At the ML-r²SCAN level, ZnTi₂Si₃ (111) (Cmmm) shows an adsorption energy of O by r2SCAN of -1.59 eV.

According to ML-r²SCAN, PtSe₄ (10-1) (P2₁/c) has an adsorption energy of OH by r2SCAN of 1.10 eV.

According to an ML model of the study of adsorption in HSE06 (starting from r2SCAN+rVV10's structures), MgCu₂SiTe₄ (112) (I-4) has an adsorption energy of S by HSE06 of -0.40 eV.

At the ML-r²SCAN level, SnZrFe₂ (100) (Pmn2₁) shows an adsorption energy of CO by r2SCAN of -2.32 eV.